Machine-learning estimates, not calculations

1. α-aluminium oxide, Mg_Al–Te_O: ML-estimated hybrid DFT (HSE06) complex binding energy (EF at the CBM, positive = bound) 0.14 eV
2. 4H-silicon carbide, Hfᵢ diffusion, 2+ charge state: estimated hybrid DFT (HSE06) migration barrier 2.51 eV
3. monoclinic hafnium dioxide, vacancy on the O sublattice neighboring vanadium at an interstitial site: ML-estimated hybrid DFT (HSE06) complex binding energy (Fermi level at the host's own trapped hole's level, positive = bound) -0.99 eV
4. TiO2 in P42/mnm, Se migration by the vacancy mechanism, rutile, on O's site, paired with a vacancy of O, charge +2: ML-predicted DFT (r2SCAN) migration barrier 2.07 eV
5. wurtzite zinc(II) oxide, Nbᵢ diffusion, 2+ charge state: ML-predicted hybrid DFT (HSE06) migration barrier 1.03 eV
6. quartz (silicon dioxide) in P3₂21, N_O–V_Si: ML-estimated hybrid DFT (HSE06) complex binding energy (N_O• + V_Si× → (N_O–V_Si)•, positive = bound) 4.84 eV
7. monoclinic zirconium oxide, Sn_Zr–Ti_Zr: ML-estimated hybrid DFT (HSE06) complex binding energy (Sn_Zr× + Ti_Zr• → (Sn_Zr–Ti_Zr)•, positive = bound) 0.17 eV
8. hexagonal gallium(III) nitride, Sn_Ga–Nᵢ: ML-hybrid DFT (HSE06) complex binding energy (Sn_Ga• + Nᵢ× → (Sn_Ga–Nᵢ)•, positive = bound) -0.13 eV
9. ordered Hf₀.₅Zr₀.₅O₂ in Pc, Ta_Hf–Ti_Zr, modeled as an ordered alloy: estimated hybrid DFT (HSE06) complex binding energy (Ta_Hf′ + Ti_Zr′ → (Ta_Hf–Ti_Zr)′′, positive = bound) 0.12 eV
10. diamond cubic silicon, Coᵢ–Feᵢ: surrogate hybrid DFT (HSE06) complex binding energy (Coᵢ× + Feᵢ× → (Coᵢ–Feᵢ)×, positive = bound) 0.34 eV
11. wurtzite AlN in P63mc, Mo on Al's site next to Zn on Al's site: ML-estimated hybrid DFT (HSE06) complex binding energy (Mo_Al• + Zn_Al′ → (Mo_Al–Zn_Al)×, positive = bound) 0.63 eV
12. beta-gallia, Ca_Ga–Coᵢ: ML-estimated hybrid DFT (HSE06) complex binding energy (Ca_Ga′ + Coᵢ• → (Ca_Ga–Coᵢ)×, positive = bound) 0.59 eV
13. diamond-cubic germanium, Mgᵢ diffusion, neutral charge state: surrogate DFT (r2SCAN) migration barrier 1.02 eV